compound & functional & remark & electron barrier [eV] \\
\hline
W(110)–ML GaSe interface & ML-r2SCAN+rVV10 with HSE06 band edges & this method failed a lab check & 1.14 \\
monolayer InSe on RuO2(110) & ML-r2SCAN+rVV10 with HSE06 band edges & this method failed a lab check & 1.15 \\
ZrSiTe–ML GeS interface & ML-r2SCAN+rVV10 with HSE06 band edges & this method failed a lab check & 1.72 \\
monolayer GeS on HfSiS & ML-r2SCAN+rVV10 with HSE06 band edges & this method failed a lab check & 1.54 \\